YHfNi2 (P4/mmm), neutral Ni vacancy, Ni-rich by ML-r2SCAN+rVV10 → formation energy 1.32 eV
Cr₄GaNaS₈ (F4̄3m), Na diffusion via vacancies, ion charge: 2, path: the easiest by ML-r2SCAN+rVV10 on a learned potential's paths → migration barrier 0.80 eV